ML-HSE predicts that SrCaTiO$_{4}$ [No. 139] has a high-frequency dielectric constant of 4.27.
ML-r²SCAN gives CaSi$_{7}$N$_{10}$ [No. 4] a high-frequency dielectric constant of 4.02.